Mo3B2(201) (P4/mbm) on an In2Ge2O7(010) (C2/m) substrate
functional: ML-r2SCAN+rVV10 with HSE06 band edges
remark: this method failed a lab check
electron injection barrier: 0.18 eV